Estimates, from a fitted model

Columns: ML-estimated melting temperature [K]; ML-estimated enthalpy of formation [eV atom⁻¹]; ML-estimated volume per atom [Å³]
GdK₃Br₆, 950 -2.10 35.7
C2/c RuO₄, 330 -0.64 15.62
Au2Ni2Sn, 1100 -0.12 15.31
LiSb, 800 -0.44 22.5
K3LaCl6, 940 -2.43 32.2
Ta₂NaPSe₁₀, 980 -0.59 25.9
SrSe₂, 1400 -1.54 28.1
CaTeIrS₂, 1500 -1.04 21.8